Neural-network predictions for known or invented materials (not calculations)

formula & theory & segregation free energy at grain boundaries (ΔF_seg) [eV] \\
\hline
Pt in Al at 700 K & ML-r²SCAN & -0.56 \\